Please note that all values here are machine-learned estimates of the indicated method's results, not actual calculations or measurements. Some random noise has been added.

The binding energy (positive if bound) for neutral pair from neutral constituents for a vacancy of La next to As on O's site in rhombohedral LaAlO3 (R-3c), according to ML-DFT-HSE06, is 4.06 eV.
With exchange and correlation described by ML-DFT-r2SCAN, the best-site segregation energy for one Zr atom in an interstitial position at the a-SiO2/Si (100) interface (remark: an idealized interface; a learned potential made the glass) is about 0.3 eV.
For reference, the ML-r2SCAN+rVV10 relaxed work of separation for the W (110)/ZrC (001) (rock salt type) junction incorporating 2.3 atoms of C per square nanometre (remark: this method has passed no lab check, and failed one on pairs that react) is 3.77 J/m².
The table lists the ML-DFT-r2SCAN bulk-to-interface segregation energy for S at a site normally held by Si located at the Si (111)/AgZn boundary (remark: an idealized interface) as -1.79 eV.
Evaluating the segregation energy (final minus initial energy as the dopant leaves the semiconductor interior for the best interface site) for Zn occupying one Si site located at the Si (100)/a-Zr0.9Y0.1O1.95 boundary (remark: an idealized interface; a learned potential made the glass) with ML-DFT-r2SCAN gives about -0.04 eV.
System: the Cr_i-Va_Ce complex in fluorite CeO2; functional: ML-DFT-HSE06; binding energy (positive if they attract) (between neutral defects): 6.5 eV.
The ML-DFT-HSE06 functional places the binding energy of the complex (energy cost of separating the pair) for neutral pair from neutral constituents for Bi on Sc's site next to Se on O's site in cubic Sc2O3 (Ia-3) at about 0.12 eV.
Our ML-DFT-HSE06 estimate of the binding energy for neutral defects (positive means attraction) for a complex of a copper interstitial defect and a niobium interstitial defect in 4H-silicon carbide is 1.3 eV.
The entry for interstitial Ru bound to a single Ga2V defect in diamond-cubic Ge (Fd-3m) (remark: all defects neutral) records the ML-DFT-HSE06 incremental interstitial binding energy as 3.5 eV.
System: an interface holding 1.0e15 atoms/cm² of S between Au (111) and KCl (001) (rock salt type) (remark: this method failed a lab check: a work of adhesion's change between two substrates); functional: ML-r2SCAN+rVV10; interfacial work of separation: 0.2 J/m².
